Predictions of a model fitted to DFT for possibly hypothetical materials (not simulated directly):

Calculations on orthorhombic La5Co4Ag2Pd4 in Amm2, orthorhombic with ML-DFT-r2SCAN yield a bulk modulus B of 79 GPa.
With ML-DFT-r2SCAN, we obtain for Ta3TiSi4B2Ir2 in R-3m a bulk modulus B of 225 GPa.